Values estimated by a neural network.

With ML-r²SCAN+rVV10 with HSE06 band edges, we obtain for Cd on S's site in MgCdS2 in P3m1 (remark: further charges may be stable) a (0/+) level relative to the valence band maximum of 2.21 eV.
Calculations on monoclinic VBiF5 in C2/c, No. 15 with ML-r²SCAN+U yield an effective hole mass of 16.3 m0.
With ML-DFT (r2SCAN), we obtain for the (101) surface of Lu2O3 in Pbcn (from the bulk band edges) an ionization potential of 5.75 eV.
With ML-DFT (r2SCAN), we obtain for triclinic Fe2ScCaB6 in P1, No. 1 (remark: without LO-TO splitting) a maximum zone-center phonon frequency (no LO-TO splitting) of 935 cm⁻¹.
Calculations on MnSbO2(PO4) in Pbcn with ML-r²SCAN+U yield an effective hole mass of 16.1 m0.
With ML-DFT (r2SCAN), we obtain for Mg5Sc18Zn7Ga3 in Cm a shear elastic modulus of 40.2 GPa.
Calculations on C in W at 800 K with ML-DFT (r2SCAN) yield a grain boundary segregation free energy of -2.80 eV.
With ML-r²SCAN+rVV10 with HSE06 band edges, we obtain for CaMg2Sb2(0001) (P-3m1)/CuInSe2(101) (I-42d) a valence band lineup (CaMg2Sb2 measured from CuInSe2) of 0.68 eV.